crystal; functional; remark; E-modulus [GPa]
a-Si–Al–Lu–O–N (22.4 at.% Si, 12.4 at.% Al, 5.2 at.% Lu, 37.2 at.% O and 22.8 at.% N); ML-r2SCAN+rVV10; a learned potential made the glass; 147